Mg4Nb2O9 in P-3c1, W on Nb's site; ML-r²SCAN with HSE06 band edges (remark: further charges may be stable); transition level ε(0/-) measured from the VBM 4.54 eV
RuTaO$_4$ in #147; ML-r²SCANh (remark: without LO-TO splitting); highest Γ-point phonon frequency 824 cm-1
HfCu$_4$Zn$_4$ in #167; ML-r2SCAN; bulk elastic modulus 131 GPa
Nb6C5 on AlGaAs2(110); ML-r2SCAN; γ$_{int}$ 1.24 J/m²
ordered CdS$_{0.2}$Se$_{0.8}$ in #119; ML-r2SCAN; average LTC at 300 K excluding isotope scattering, from r2SCAN Boltzmann transport calculations 5.8 W/(m K)
Ba2CdAs2 in P21/c, (010) surface, from the bulk band edges; ML-r²SCAN+rVV10; ionization energy 3.05 eV
NaTmO2 in R-3m, N on O's site; ML-r²SCAN with HSE06 band edges (remark: further charges may be stable; 4f levels left out); transition level ε(0/-) measured from the VBM 2.49 eV
Zn$_{0.3125}$Mg$_{0.6875}$S$_{0.9375}$Te$_{0.0625}$/AlSb interface on a (001) GaAs substrate; ML-HSE06 with spin–orbit coupling (remark: this method failed a lab check); valence band discontinuity ΔE$_v$ (positive if higher in Zn$_{0.3125}$Mg$_{0.6875}$S$_{0.9375}$Te$_{0.0625}$) -2.38 eV
Cu$_2$S in #96, $\mathrm{P_{S}}$; ML-r²SCAN with HSE06 band edges (remark: further charges may be stable); transition level ε(+/0) measured from the VBM 0.12 eV
ordered Zr$_{0.5}$Ti$_{0.5}$Si in #11; ML-r2SCAN; estimated bandgap energy 0.00 eV
ordered RbI$_{0.25}$Br$_{0.75}$ in #65; ML-r²SCAN+rVV10; effective mass of a hole (m*$_h$) 3.17 mₑ
Sc6Co8MoRu3 in Pnma; ML-r2SCAN; ΔE$_f$ -0.24 eV atom⁻¹